These calculated values have been blurred a little, so none is exact.

For the migration barrier for 3D diffusion for Ni migration by the interstitial mechanism in GaAs (F-43m, zinc-blende, charge 0), the approximate r²SCAN value is about 0.3 eV.
Here the migration barrier for 3D diffusion for Cr migration by the vacancy mechanism in Ag (Fm-3m, fcc, on Ag's site, paired with a vacancy of Ag) is given by approximate r²SCAN as 0.8 eV.
Our approximate HSE estimate of the migration barrier for 3D diffusion for Ge_i diffusion in ZnSe (neutral charge state) is 0.58 eV.
If you need the migration barrier for 3D diffusion for C_i diffusion in InP (2+ charge state), approximate HSE gives 1.2 eV.
In the case of V_Te-mediated Se_Te diffusion in ZnTe (neutral charge state), the migration barrier for 3D diffusion from approximate HSE is 1.69 eV.
The predicted ΔEm ([0 1 0] direction) for Mn migration by the interstitial mechanism in Al2O3 (C2/m, θ-phase, charge +2, unpaired electrons: 5), using approximate HSE, is about 0.51 eV.
Property: energy barrier for migration within the (0 0 1) plane; system: Cr_i diffusion in GaN (3+ charge state, unpaired electrons: 3); approximate HSE value: about 2.2 eV.
In the case of Mo migration by the interstitial mechanism in InP (F-43m, zinc-blende, charge +1, unpaired electrons: 5) (remark: The test that the top is a first-order saddle didn't settle), the migration barrier for 3D diffusion from approximate r²SCAN is about 1.04 eV.
According to approximate HSE, the migration barrier for 3D diffusion for Na migration by the interstitial mechanism in Cu2O (Pn-3m, cuprite, charge +1) equals about 0.25 eV.
In the case of Zr_i diffusion in tetragonal SrTiO3 (4+ charge state), the migration barrier for 3D diffusion from approximate HSE is about 3.0 eV.
